ML-r²SCAN+rVV10 shifted to the HSE06 gap gives LiSrScBr₆ in P3̄1c a birefringence at long wavelengths of 0.0079.
ML-r²SCAN+rVV10 shifted to the HSE06 gap predicts that K₃Ca₃PuCl₁₄ in C2/m has a birefringence at long wavelengths of 0.050.